At the ML-r²SCAN level, the (110) surface plane of KLaF4 in Pnma shows an ionization energy of 7.61 eV.
At the ML-r²SCAN with HSE06 band edges level, the H interstitial in Sr(SCN)2 in C2/c (remark: further charges may be stable) shows a transition level above valence band (+1/0) of 2.36 eV.
According to ML-r²SCAN, NiGdF5 in C2/c has a formation energy of -3.40 eV/atom.
According to ML-HSE, a K-for-Ba substitution in BaGa2Se4 in Cc (remark: further charges may be stable) has a transition level above valence band (0/-1) of 0.31 eV.
According to ML-HSE, Sr2OsO5(OH) in P1 has a predicted band gap of 1.68 eV.
At the ML-r²SCAN+rVV10 with HSE06 band edges level, Tl(0001) on PbWO4(001) (scheelite structure) shows an electron barrier of 0.82 eV.
According to ML-r²SCAN, Ti at infinite dilution in Os in P63/mmc has a heat of solution from its element of -0.96 eV.
According to an ML model of the study of a defect (r²SCAN, against HSE06's band edges), the Y interstitial in ScF3 in P-3m1 (remark: further charges may be stable) has a defect's formation energy in mid-gap, under the growth that favours it of -2.67 eV.
According to ML-r²SCAN, the (010) surface plane of Li2ZnSiTeSe3 in P1 has a surface energy of 0.36 J/m2.
According to ML-r²SCAN, crystalline Ta3Hf on top of ZrO2 (remark: a learned potential made the glass) has a unrelaxed work of separation of 3.86 J/m².
At the ML-r²SCAN level, La3Mn3Cr2FeC6 in C2/m shows a shear modulus of 65 GPa.
At the ML-r²SCAN level, amorphous Zr56Al34Br10 oxide (remark: a learned potential made the glass) shows a static dielectric constant of 17.4.
At the ML-HSE06 + spin-orbit coupling level, Al0.625Ga0.375As/In0.6875Al0.3125P, pseudomorphic on GaAs(001) (remark: this method failed a lab check) shows a hole barrier from the first layer into the second of 0.23 eV.
According to ML-r²SCAN, the Ni(Cd) alloy at 500 K has a free energy of segregation to grain boundaries of -0.74 eV.
At the ML-r²SCAN level, Pd3Tl in P63/mmc shows a shear modulus of 34.7 GPa.
At the ML-DD-RSH-CAM level, a Si-for-P substitution in KPF6 in R-3m (remark: further charges may be stable) shows a transition level above valence band (+1/0) of 3.75 eV.
According to ML-r²SCAN+rVV10 with HSE06 band edges, Fm-3m TmN(100) on Fd-3m Gd2Ti2O7(100) (remark: 4f levels left out) has a valence offset (film less substrate) of 2.76 eV.
At the ML-HSE06 + spin-orbit coupling level, In0.5Ga0.5Sb/In0.25Al0.75As0.25Sb0.75, pseudomorphic on GaSb(001) (remark: this method failed a lab check) shows a hole barrier from the first layer into the second of 0.58 eV.
At the ML-r²SCAN level, LiY2(CN2)2F3 in C2/c shows a formation energy of -2.13 eV/atom.
At the ML-r²SCAN level, the (110) surface of VCrPd2Au4 in Fm-3m shows an adsorption energy of F by r2SCAN of -1.23 eV.
According to ML-r²SCAN, TlGe2BTe4P2 in Cmmm has a bulk modulus of 24.2 GPa.
At the ML-r²SCAN with HSE06 band edges level, a P-for-Si substitution in Ge3SiO8 in P3221 (optimal growth conditions for forming the defect) (remark: further charges may be stable) shows a formation energy with Fermi level in mid gap of -0.65 eV.
According to ML-r²SCAN, AuGaGeO5 in P1 has a predicted band gap of 1.86 eV.
According to ML-r²SCAN, Fe3Co2PtSi2 in P42/mcm has a shear modulus of 88 GPa.